Properties predicted by machine learning for possibly hypothetical materials:

crystal & space group & case & functional & remark & result \\
\hline
Ta₁₅Al₉SnGe₂C₃ & P1 & - & ML-r²SCAN & - & bulk modulus K 187 GPa \\
Ga₂AlP₃(001) & I4̄m2 & - & ML-r²SCAN+rVV10 & - & surface energy σ 1.3 J/m2 \\
SrRhPtGa₂ & Im3̄m & - & ML-r²SCAN & - & shear modulus μ 47 GPa \\
Ra₄TiW₂O₁₂ & Fmm2 & - & ML-HSE06 & - & estimated energy gap 4.1 eV \\
WO₃–SiO₂–GeO₂–BaO glass (50 mol% WO₃, 23 mol% SiO₂, 14 mol% GeO₂, 13 mol% BaO) & - & - & ML-r²SCAN & a learned potential made the glass & ε_s 8 \\
Bi₂Al₄O₉ (100) grown on CuAlSe₂ (110), fit 4 & - & - & ML-r²SCAN+rVV10 & this method failed a lab check & W_sep 0.7 J/m2 \\
Hf₃GeO₈ & Immm & vanadium incorporated on the hafnium sublattice & ML-r²SCAN with HSE06 band edges & further charges may be stable & acceptor level (1-/0) above E_v 2.7 eV \\
SrTa₂₆C₂₇ & P3̄m1 & - & ML-r²SCAN & - & estimated energy gap 0.0 eV \\
InGaO & Pmma & - & ML-r²SCAN & - & E_f -1.0 eV atom⁻¹ \\
Tl₃BSe₃ & P2₁/m & Hᵢ, in the growth environment that most promotes this defect & ML-r²SCAN+rVV10 with HSE06 band edges & further charges may be stable & E_form (E_F at midgap) 1.2 eV \\
amorphous Al30Si28Sr26Mg16 oxide & - & - & ML-r²SCAN+rVV10 & a learned potential made the glass & E 81 GPa \\
Ta(110) on TiSi(210) (FeB structure) & - & - & ML-r²SCAN+rVV10 & this method failed a lab check & W_sep 4.0 J/m2 \\
Mg (0001)–quartz-structured SiO₂ (0001) interface & - & - & ML-r²SCAN+rVV10 & this method failed a lab check & W_sep 0.2 J/m2 \\
Sn₄Ge₄SeS₇(001) & Pm & - & ML-RPBE & - & RPBE-calculated hydrogen adsorption energy ΔE_H* 0.9 eV \\
W₂Be(310) & I4/mcm & - & ML-r²SCAN & - & E_ad of H using r²SCAN -1.1 eV \\
PtGaBe₂(001) & Pmma & - & ML-RPBE & - & RPBE-calculated hydrogen adsorption energy ΔE_H* 0.0 eV \\
Co₃Ni₃O₈(001) & I4₁/amd & - & an ML model of the study of adsorption in HSE06 (starting from r²SCAN's structures) & - & DFT-HSE06 adsorption energy of atomic fluorine 0.4 eV \\
LaMg₃InAs₄ & P4̄2m & vanadium incorporated on the magnesium sublattice & ML-r²SCAN+rVV10 with HSE06 band edges & further charges may be stable & donor level (0/1+) above E_v 0.7 eV \\
silver fluoroborate (AgBF₄) & Cmcm & - & ML-r²SCAN & - & effective mass (holes) 10 m_0 \\
HfMoAs & P4/nmm & - & ML-r²SCAN & - & estimated energy gap 0.0 eV \\
Hf₃Al₁₂SiW₁₂C₁₅ & R3m & - & ML-r²SCAN & - & bulk modulus K 234 GPa \\
ML antimonene/W (111) interface & - & - & ML-r²SCAN+rVV10 & - & unrelaxed W_sep 4.4 J/m2 \\
CaAg3SrRu3O12 & R-3 & - & ML-r²SCAN & - & shear modulus μ 79 GPa \\
ScSnSbO₆ & P4₂nm & V(O)⁰, O-rich growth conditions & ML-r²SCAN & - & energy of formation 4.1 eV \\
Tb₃TaO₂ & Cmcm & - & ML-r²SCAN & - & shear modulus μ 62 GPa \\
Th (100) contact to KZnF₃ (100) & - & - & ML-r²SCAN+rVV10 with HSE06 band edges & this method failed a lab check & Schottky barrier Φ_n 1.1 eV \\
SiO₂–TiO₂ glass (97 mol% SiO₂, 3 mol% TiO₂) & - & - & ML-HSE06 & a learned potential made the glass & estimated E_g including tail states 5.8 eV \\
indium (In) & I4/mmm & Sn at infinite dilution & ML-r²SCAN & - & solution energy relative to the elemental solute 0.4 eV \\
V₁₆Mo₁₆O₈₇Se & R3m & - & ML-r²SCAN+rVV10 & - & E_f -2.2 eV atom⁻¹ \\
CsGa3Te4 & Cmmm & - & ML-HSE06 & - & estimated energy gap 1.4 eV \\
BiHf₃N₂ & P6₃/mmc & - & ML-r²SCAN & - & estimated energy gap 0.0 eV \\
WN (0001) contact to HfS₂ (0001) & - & - & ML-r²SCAN+rVV10 with HSE06 band edges & this method failed a lab check & Schottky barrier Φ_n 0.3 eV \\